These calculated values have been blurred a little, so none is exact.

The approximate PBE0 result for the transition level above valence band (+5/+4) of a vacancy–C defect pair (V_Al–C_N) in aluminum nitride (AlN) (remark: C_N–v_Al(+5) can rearrange into a lower defect; C_N–v_Al(+5) may not be converged; C_N–v_Al(+4) can rearrange into a lower defect; C_N–v_Al(+4) may not be converged; C_N–v_Al can rearrange into a lower defect) is about -0.42 eV.
The approximate r2SCAN+rVV10 with HSE06 band edges number for the conduction offset (film less substrate) of B3 AlSb(110) deposited on tetragonal MgF2(110) is -1.4 eV.
For a vacancy–Sb defect pair (V_Sn–Sb_Sn) in rutile tin dioxide (No. 136) (remark: Sb_Sn–v_Sn can rearrange into a lower defect), we find the approximate r2SCAN lowest energy found relative to the nearest pair (charge -3, 4.76 Å apart) to be 1.02 eV.
In this work, the valence offset (film less substrate) for zinc-blende BN(100) deposited on orthorhombic PdS2(001) at the approximate r2SCAN+rVV10 with HSE06 band edges level is -0.87 eV.
[approximate r2SCAN] The free energy of segregation to grain boundaries for ruthenium containing dissolved chromium at 450 kelvin is 0.05 eV.
For cubic CdS(110) deposited on orthorhombic NiFe2O4(100) [spinel (110)], approximate r2SCAN+rVV10 with HSE06 band edges gives the valence offset (film less substrate) as 0.06 eV.
In the case of Ge interstitial migration in β-gallium oxide (No. 12, q=+2), the migration barrier (along [0 1 0]) from approximate r2SCAN is 0.72 eV.
In approximate r2SCAN, the lowest energy found relative to the nearest pair (charge +4, 5.13 Å apart) associated with a W–Ge defect pair (W_In–Ge_In) in cubic indium oxide is 0.29 eV.
